Approximate values from a learned model for real and hypothetical materials (not first-principles results):

formula; functional; remark; separation work [J/m²]
rhombohedral molybdenum disulfide (0001) on a cubic beryllium selenide (100) substrate, lattice match 2; ML-r2SCAN+rVV10; this method failed a lab check; 0.33